Estimated by a model fitted to DFT

ML-DFT-HSE06 run on wurtzite GaN (P63mc), Ge on Ga's site next to Zn on Ga's site finished: association energy ((Ge(Ga)–Zn(Ga)) (q = 0) formed from Ge(Ga) (q = +1) + Zn(Ga) (q = -1), energy cost of separating the pair) = 0.52 eV
ML-DFT-HSE06 run on monoclinic HfO2 (P21/c), La on Hf's site next to interstitial F finished: association energy (neutral defects, energy cost of separating the pair) = 1.79 eV